Approximate values: calculated results with some random noise added.

With exchange and correlation described by approximate HSE06 + SOC, the VBM of the first layer relative to the second layer for Hg0.0625Mg0.9375Se/Zn0.3125Cd0.6875Se on InP(001) is about -0.81 eV.
The approximate HSE06 + SOC data give the VBM of the first layer relative to the second layer for the AlAsP (P fraction 0.125)/InAlAs (In fraction 0.0625) heterojunction, coherently strained to (110)-oriented Al0.875Ga0.125As as about -0.2 eV.
Result for the GaSb/In0.0625Al0.9375As0.0625P0.1875Sb0.75 heterojunction, coherently strained to (001)-oriented GaSb, approximate HSE06 + SOC level, VBM of the first layer relative to the second layer: about 0.68 eV.
We consider AlN/Al0.625Ga0.375N on AlN(10−10) (remark: this method failed a lab check: barrier for holes), for which the approximate HSE06 + SOC VBM of the first layer relative to the second layer is about -0.31 eV.
For reference, the approximate HSE06 + SOC VBM of the first layer relative to the second layer for In0.375Ga0.625As/AlAs on AlP0.5625Sb0.4375(001) is about 0.31 eV.
In this work, the VBM of the first layer relative to the second layer for the AlAs/Al0.3125Ga0.6875As0.5625P0.4375 heterojunction, coherently strained to (110)-oriented GaAs at the approximate HSE06 + SOC level is about -0.25 eV.
[approximate HSE06 + SOC] The VBM of the first layer relative to the second layer for the Ge/InGaAs (In fraction 0.125) heterojunction, coherently strained to (110)-oriented Ge is about 0.44 eV.
Going by approximate dielectric-dependent hybrid + SOC, the VBM of the first layer relative to the second layer for the LaAl0.75Sc0.25O3/Ba0.5Pb0.5TiO3 heterojunction, coherently strained to (001)-oriented SrTiO3 should be -1.0 eV.
Entry for the ZnSTe (Te fraction 0.625)/HgZnSe (Hg fraction 0.625) heterojunction, coherently strained to (001)-oriented InP: approximate HSE06 + SOC VBM of the first layer relative to the second layer = about 0.13 eV.
Result for PbHf0.5Ti0.5O3/CaZr0.75Hf0.25O3 on PbHf0.5Ti0.5O3(001), approximate dielectric-dependent hybrid + SOC level, VBM of the first layer relative to the second layer: about 1.36 eV.
Approximate HSE06 + SOC | the AlSb/In0.25Ga0.75As0.5Sb0.5 heterojunction, coherently strained to (110)-oriented GaSb | VBM of the first layer relative to the second layer | -0.13 eV
Modelling the Ge/ZnSeTe (Te fraction 0.1875) heterojunction, coherently strained to (110)-oriented Ge with approximate HSE06 + SOC, one finds that the VBM of the first layer relative to the second layer is 1.06 eV.
